Estimates, from a fitted model

# ML-estimated highest Raman-active frequency [cm⁻¹]; ML-estimated mean atomic volume [Å³/atom]; ML-estimated energy of formation [eV/atom]; ML-estimated shear modulus [gigapascals]
Cs2MgS2O8 1210, 17.0, -2.2, 17.7
Er3SiBr3O5 954, 17.5, -3.2, 36.5
Ta3Br8 280, 27, -1.0, 12.6
Ca2KClO6 998, 14.6, -1.8, 24.8
In0.06Ga0.94N 704, 11.7, -0.67, 109
CdCS3 1100, 20, -0.28, 14.5
Sr2Fe0.21Ni0.79TeO6 755, 12.4, -2.3, 53
La2Pb2Se7 197, 27, -1.2, 25.6
Mg2Cr0.43V1.57O7 990, 12.1, -2.6, 48.2
CaCoO2 609, 12.5, -2.3, 55
La6FeSe2 167, 29, -0.9, 22.4
NH4I 2915, 14.3, -0.44, 7.6
Ba2Ir2Se3O2 519, 21, -1.5, 29.8
TmNiAs2 (#129) 250, 17.5, -0.9, 46.7
Bi(BS2)3 956, 20, -0.45, 14.0
N0.8Sb0.2 1863, 15.7, 0.74, 15.6